A fitted model's guesses for possibly hypothetical materials (not simulated directly).

Q: What does ML-r2SCAN+rVV10 give for amorphous Nb41Ge33Zn26 oxide (remark: a learned potential made the glass)?
A: The mass density (ρ) is 4.55 g/cm³.

Task: estimate the ML-r2SCAN+rVV10 result for glassy (HfO₂)₀.₄₇(ZrO₂)₀.₃₆(BaO)₀.₁₇ (remark: a learned potential made the glass).
Answer: mass density (ρ) 7.11 g/cm³

Task: estimate the ML-r2SCAN+rVV10 result for glassy (HfO₂)₀.₄₂₁(GeO₂)₀.₃₅₉(SnO₂)₀.₁₉₅(In₂O₃)₀.₀₂₆ (remark: a learned potential made the glass).
Answer: mass density (ρ) 6.89 g/cm³

Q: What does ML-r2SCAN+rVV10 give for amorphous Ti54Ga33Sb13 oxide (remark: a learned potential made the glass)?
A: The mass density (ρ) is 4.59 g/cm³.

Q: What does ML-DFT-r2SCAN give for amorphous Mn36La28B36 (remark: a learned potential made the glass)?
A: The mass density (ρ) is 5.87 g/cm³.

Task: estimate the ML-r2SCAN+rVV10 result for glassy (HfO₂)₀.₆₄₇(Sc₂O₃)₀.₁₅₆(ZrO₂)₀.₁₉₇ (remark: a learned potential made the glass).
Answer: mass density (ρ) 7.48 g/cm³

Q: What does ML-DFT-r2SCAN give for melt-quenched amorphous Co₅₂Hf₂₉Ni₁₅Si₄ (at.%) (remark: a learned potential made the glass)?
A: The mass density (ρ) is 11.28 g/cm³.

Q: What does ML-r2SCAN+rVV10 give for glassy (Al₂O₃)₀.₄₉₃(SiO₂)₀.₃₇₃(HfO₂)₀.₁₃₄ (remark: a learned potential made the glass)?
A: The mass density (ρ) is 3.61 g/cm³.

Q: What does ML-DFT-r2SCAN give for melt-quenched amorphous Fe₅₃Ni₁₄Nb₁₀B₂₃ (at.%) (remark: a learned potential made the glass)?
A: The mass density (ρ) is 7.63 g/cm³.

Q: What does ML-r2SCAN+rVV10 give for amorphous Si42In29Ga23La6 oxide (remark: a learned potential made the glass)?
A: The mass density (ρ) is 4.48 g/cm³.

Task: estimate the ML-r2SCAN+rVV10 result for glassy Sb₈Se₇₆S₁₆ (at.%) (remark: a learned potential made the glass).
Answer: mass density (ρ) 4.08 g/cm³

Q: What does ML-r2SCAN+rVV10 give for glassy (SiO₂)₀.₇₇₂(B₂O₃)₀.₁₇(GeO₂)₀.₀₅₈ (remark: a learned potential made the glass)?
A: The mass density (ρ) is 2.18 g/cm³.

Task: estimate the ML-r2SCAN+rVV10 result for glassy (SnO₂)₀.₈₄(GeO₂)₀.₁₆ (remark: a learned potential made the glass).
Answer: mass density (ρ) 6.24 g/cm³

Task: estimate the ML-r2SCAN+rVV10 result for glassy (MgO)₀.₅₄(ZrO₂)₀.₂₇(HfO₂)₀.₁₉ (remark: a learned potential made the glass).
Answer: mass density (ρ) 5.37 g/cm³

Task: estimate the ML-DFT-r2SCAN result for amorphous Zn72Au19Mo9 (remark: a learned potential made the glass).
Answer: mass density (ρ) 9.92 g/cm³

Task: estimate the ML-r2SCAN+rVV10 result for amorphous Si38Al32Y30 oxynitride with 48% N (remark: a learned potential made the glass).
Answer: mass density (ρ) 3.77 g/cm³

Q: What does ML-r2SCAN+rVV10 give for glassy (GeO₂)₀.₅₃(WO₃)₀.₄₇ (remark: a learned potential made the glass)?
A: The mass density (ρ) is 4.60 g/cm³.

Q: What does ML-r2SCAN+rVV10 give for glassy Si₂₂Te₄₃S₃₅ (at.%) (remark: a learned potential made the glass)?
A: The mass density (ρ) is 3.70 g/cm³.

Q: What does ML-r2SCAN+rVV10 give for glassy Hf₀.₆₈Al₀.₃₂O₁.₃₈₄N₀.₃₀₄ (remark: a learned potential made the glass)?
A: The mass density (ρ) is 8.10 g/cm³.

Task: estimate the ML-r2SCAN+rVV10 result for glassy (Ga₂O₃)₀.₃₉₉(MgO)₀.₃₀₈(ZnO)₀.₂₉₄ (remark: a learned potential made the glass).
Answer: mass density (ρ) 4.82 g/cm³

Q: What does ML-r2SCAN+rVV10 give for amorphous Ca61Zr39 oxide (remark: a learned potential made the glass)?
A: The mass density (ρ) is 3.96 g/cm³.

Q: What does ML-DFT-r2SCAN give for melt-quenched amorphous Hf₆₉Cu₃₁ (at.%) (remark: a learned potential made the glass)?
A: The mass density (ρ) is 12.93 g/cm³.

Task: estimate the ML-r2SCAN+rVV10 result for glassy Al₅₀As₃₈Se₁₂ (at.%) (remark: a learned potential made the glass).
Answer: mass density (ρ) 4.11 g/cm³

Q: What does ML-r2SCAN+rVV10 give for melt-quenched amorphous Ag₃₃Nb₂₈Ge₃₉ (at.%) (remark: a learned potential made the glass)?
A: The mass density (ρ) is 8.21 g/cm³.